A fitted model's guesses for possibly hypothetical materials.

niobium diboride on InGaAs₂(001)
functional: ML-r²SCAN with HSE06 band edges
remark: this method failed a lab check
electron barrier: -0.1 eV

vanadium digermanide on AlGaN₂(10-10)
functional: ML-r²SCAN with HSE06 band edges
remark: this method failed a lab check
electron barrier: 1.6 eV

AuCu on indium phosphide (001)
functional: ML-r²SCAN with HSE06 band edges
remark: this method failed a lab check
electron barrier: 0.4 eV

Hf₅Ge₃ on AlGaN₂(0001)
functional: ML-r²SCAN with HSE06 band edges
remark: this method failed a lab check
electron barrier: 0.9 eV